Machine-learning estimates, not calculations

With ML-estimated HSE06, we obtain for a complex of the Cu_i defect and an extra Fe atom between lattice sites at nearest-neighbour separation in diamond cubic Si (remark: shallow levels aren't counted) a thermodynamic +1/0 level above the valence band of 0.92 eV. Calculations on Cu on Ga's site next to Fe on Ga's site in wurtzite GaN with ML-HSE06 yield a neutral complex dissociation energy of 0.29 eV. Calculations on the Al vacancy and Ni at an interstitial site on neighbouring sites in wurtzite AlN (P63mc) with surrogate HSE06 yield an energy released by the reaction v_Al(-3) + Ni_i(0) → v_Al–Ni_i(-3) of 1.55 eV. With ML-estimated HSE06, we obtain for interstitially diffusing Sb with charge +3 in Al2O3 (θ-phase) a migration barrier of 1.52 eV. Calculations on Na on La's site next to interstitial Ni in rhombohedral LaAlO3 with surrogate HSE06 (remark: shallow levels aren't counted) yield a transition level above valence band (+3/+2) of 0.28 eV. With ML-estimated HSE06, we obtain for the Be_Si-Mo_C complex in 4H-SiC (P63mc) a binding energy (positive if they attract) (between neutral defects) of 5.94 eV. Calculations on the first-neighbour pair formed by the Se-on-O substitution and a single Cd atom replacing Hf in monoclinic HfO2 with ML-predicted HSE06 yield a charge-conserving binding energy for Cd_Hf(-2) + Se_O(+2) → Cd_Hf–Se_O(0) of 1.95 eV. With ML-r2SCAN, we obtain for interstitial Si atoms in the 0 charge state in TiO2 (P42/mnm) (rutile) a migration energy of 0.81 eV. Calculations on the Cd_Ga substitutional defect with an empty O lattice site as its nearest neighbour in β-Ga2O3 (C2/m) with estimated HSE06 (remark: shallow levels aren't counted) yield a transition level for +1/-1 relative to the VBM of 3.06 eV. With estimated HSE06, we obtain for a complex of an extra, interstitial H atom and a Li_i interstitial in C (Fd-3m) a binding energy (positive if they attract) (H_i(0) + Li_i(+1) → H_i–Li_i(+1)) of 1.02 eV. Calculations on Mg on Si's site next to P on Ge's site in zinc-blende SiGe (F-43m) (an ordered alloy) with ML-estimated HSE06 (remark: shallow levels aren't counted) yield a E(0/-1) − E_VBM of 0.08 eV. With estimated r2SCAN, we obtain for the -2 state of vacancy-assisted Zr on Be sites (with V_Be) in BeO (wurtzite) a kinetic barrier to long-range diffusion of 2.44 eV.